Machine-learning estimates, not calculations

Task: estimate the ML-estimated r2SCAN+rVV10 result for the L12 ScRh3 (100)/cubic CoSi (100) interface.
Answer: W_sep 4.4 J/m2

Q: What does ML-estimated r2SCAN+rVV10 give for the hexagonal Sr (0001)/cubic TaIr3 (111) interface?
A: The W_sep is 2.6 J/m2.